Machine-learning estimates for known or invented materials (not first-principles results)

Within ML-r2SCAN+U, the Co3Sb4O6F6 (100) surface [I-43m, cubic] is found to have an E − E_VBM of occupied surface states of 0.340 eV.
Within ML-r²SCAN, the (107) face of BaMn2As2 (barium manganese arsenide) [I4/mmm, tetragonal] is found to have an E − E_VBM of occupied surface states of 0.154 eV.
Within ML-r2SCAN+U, the (010) face of Mn(SeO3)2 (manganese(IV) selenite) [P2_1/c, monoclinic] is found to have an E − E_VBM of occupied surface states of 0.88 eV.
the ZnMnSe2 (11-20) surface [P3m1, trigonal] was studied in ML-r²SCAN, where its E − E_VBM of occupied surface states equals 0.190 eV.
The (111) surface of Ca2Sc4Si5O18 [Cccm] was studied in ML-r²SCAN, where its E − E_VBM of occupied surface states equals 0.81 eV.
Within ML-r2SCAN+U, the CoMnGeO5 (010) surface [C2/c, monoclinic] is found to have an E − E_VBM of occupied surface states of 0.215 eV.
Within ML-r2SCAN+rVV10, the Cr2Sn3O8(P2O7)2 (01-1) surface [P-1, triclinic] is found to have an E − E_VBM of occupied surface states of 0.66 eV.
The (110) surface of PmPO4 [I41/a] was studied in ML-r²SCAN, where its E − E_VBM of occupied surface states equals 0.64 eV.
The (103) face of Nd2O2Te (neodymium oxytelluride) [I4/mmm, tetragonal] was studied in ML-r²SCAN, where its E − E_VBM of occupied surface states equals 0.58 eV.
The (101) face of Hf3N4 (hafnium(IV) nitride) [Pnma, orthorhombic] was studied in ML-r²SCAN, where its E − E_VBM of occupied surface states equals 0.232 eV.
The (101) surface of YTi3N5 [Cm] was studied in ML-r²SCAN, where its E − E_VBM of occupied surface states equals 0.173 eV.
the Sr2Al2O5 (001) surface [P2_1/c, monoclinic] was studied in ML-r²SCAN, where its E − E_VBM of occupied surface states equals 0.478 eV.
the NaC5AsO (11-20) surface [R3m, rhombohedral] was studied in ML-r²SCAN, where its E − E_VBM of occupied surface states equals 0.323 eV.
Within ML-r2SCAN+U, the (103) face of BaSO4 (barium sulfate) [I-4, tetragonal] is found to have an E − E_VBM of occupied surface states of 0.460 eV.
Within ML-r²SCAN, the Zn2AsN3 (110) surface [Cmc2_1, orthorhombic] is found to have an E − E_VBM of occupied surface states of 0.175 eV.
the Si4H14F2N2O10P2U2 (01-1) surface [P-1, triclinic] was studied in ML-r2SCAN+rVV10, where its E − E_VBM of occupied surface states equals 0.270 eV.